BaTiF6 [R-3m], S on F's site by ML-r2SCAN with HSE06 band edges (remark: further charges may be stable) => transition level above valence band (+1/0) 3.67 eV
cubic CaS [#225], Mn incorporated on the Ca sublattice by ML-hybrid DFT (HSE06) (remark: further charges may be stable) => transition level above valence band (+1/0) 0.30 eV
monoclinic MgInGeAs₃ [#8], Ce incorporated on the Mg sublattice by ML-r2SCAN+rVV10 with HSE06 band edges (remark: further charges may be stable) => transition level above valence band (+1/0) 0.52 eV
trigonal BaMg₂As₂ [#164], Se incorporated on the As sublattice by ML-r2SCAN+rVV10 with HSE06 band edges (remark: further charges may be stable) => transition level above valence band (+1/0) 1.67 eV
monoclinic CsRh₅S₈ [#12], F incorporated on the S sublattice by ML-r2SCAN+rVV10 with HSE06 band edges (remark: further charges may be stable) => transition level above valence band (+1/0) 1.07 eV
monoclinic Ge₅Si₁₁ [#8], As incorporated on the Ge sublattice by ML-r2SCAN with HSE06 band edges (remark: further charges may be stable) => transition level above valence band (+1/0) 1.02 eV
Lu3AlO6 [Cmc21], Cl on O's site by ML-hybrid DFT (HSE06) (remark: further charges may be stable) => transition level above valence band (+1/0) 5.22 eV
cubic SnIn₂O₄ [#227], Cl incorporated on the O sublattice by ML-r2SCAN with HSE06 band edges (remark: further charges may be stable) => transition level above valence band (+1/0) 1.96 eV
cubic GaP [#216], P vacancy defect by ML-r2SCAN with HSE06 band edges (remark: further charges may be stable) => transition level above valence band (+1/0) 1.22 eV
cubic BaS [#225], S vacancy defect by ML-hybrid DFT (HSE06) (remark: further charges may be stable) => transition level above valence band (+1/0) 2.97 eV
orthorhombic Mg₅(BO₃)₃F [#62], Cl incorporated on the F sublattice by ML-hybrid DFT (HSE06) (remark: further charges may be stable) => transition level above valence band (+1/0) 0.92 eV
rhombohedral Sr₃InRhO₆ [#167], Cl incorporated on the O sublattice by ML-hybrid DFT (HSE06) (remark: further charges may be stable) => transition level above valence band (+1/0) 2.44 eV
monoclinic SrCuScSe₃ [#11], Mg incorporated on the Cu sublattice by ML-r2SCAN with HSE06 band edges (remark: further charges may be stable) => transition level above valence band (+1/0) 1.26 eV
HfSn2O6 [P42/mnm], N on O's site by ML-DD-RSH-CAM (remark: further charges may be stable) => transition level above valence band (+1/0) 1.56 eV
triclinic Ca₁₆Nb₇HN₂₂ [#2], Nb antisite on the Ca site by ML-DD-RSH-CAM (remark: further charges may be stable) => transition level above valence band (+1/0) 2.92 eV
tetragonal TbPS₄ [#142], S interstitial by ML-r2SCAN+rVV10 with HSE06 band edges (remark: further charges may be stable; 4f levels left out) => transition level above valence band (+1/0) 0.83 eV
trigonal Gd₂TeO₆ [#150], H in an interstitial position by ML-DD-RSH-CAM (remark: further charges may be stable) => transition level above valence band (+1/0) 5.17 eV
tetragonal BeP₂ [#88], Be antisite on the P site by ML-hybrid DFT (HSE06) (remark: further charges may be stable) => transition level above valence band (+1/0) 0.45 eV
trigonal KHf₂N₃ [#164], Nb incorporated on the Hf sublattice by ML-r2SCAN with HSE06 band edges (remark: further charges may be stable) => transition level above valence band (+1/0) 2.30 eV
cubic Mg₃ZnO₄ [#221], F incorporated on the O sublattice by ML-hybrid DFT (HSE06) (remark: further charges may be stable) => transition level above valence band (+1/0) 4.15 eV
K2Nb4O11 [P1], O on K's site by ML-hybrid DFT (HSE06) (remark: further charges may be stable) => transition level above valence band (+1/0) 1.67 eV
Y2Ti2O7 [P21/c], Zr on Y's site by ML-DD-RSH-CAM (remark: further charges may be stable) => transition level above valence band (+1/0) 5.62 eV
orthorhombic Ca₂MgAsP [#36], S incorporated on the As sublattice by ML-DD-RSH-CAM (remark: further charges may be stable) => transition level above valence band (+1/0) 1.99 eV
orthorhombic Sr₂Bi₂O₇ [#74], Pd incorporated on the Bi sublattice by ML-r2SCAN with HSE06 band edges (remark: further charges may be stable) => transition level above valence band (+1/0) 0.92 eV
monoclinic Ag₃SbSe₂S₂ [#5], Sr incorporated on the Ag sublattice by ML-r2SCAN+rVV10 with HSE06 band edges (remark: further charges may be stable) => transition level above valence band (+1/0) 1.05 eV
tetragonal ScAsO₄ [#141], Zn incorporated on the Sc sublattice by ML-hybrid DFT (HSE06) (remark: further charges may be stable) => transition level above valence band (+1/0) 0.31 eV
tetragonal KLi₆TaO₆ [#120], O vacancy defect by ML-hybrid DFT (HSE06) (remark: further charges may be stable) => transition level above valence band (+1/0) 3.85 eV
tetragonal GeWO₅ [#82], W antisite on the Ge site by ML-hybrid DFT (HSE06) (remark: further charges may be stable) => transition level above valence band (+1/0) 3.64 eV
tetragonal Ca₄Sb₂O [#139], W incorporated on the Sb sublattice by ML-hybrid DFT (HSE06) (remark: further charges may be stable) => transition level above valence band (+1/0) 0.34 eV
trigonal PtS₂ [#164], F incorporated on the S sublattice by ML-r2SCAN+rVV10 with HSE06 band edges (remark: further charges may be stable) => transition level above valence band (+1/0) 0.58 eV
rhombohedral BS [#166], F incorporated on the S sublattice by ML-r2SCAN+rVV10 with HSE06 band edges (remark: further charges may be stable) => transition level above valence band (+1/0) 0.98 eV
rhombohedral Sb₂TeO₂ [#160], O antisite on the Sb site by ML-hybrid DFT (HSE06) (remark: further charges may be stable) => transition level above valence band (+1/0) 0.16 eV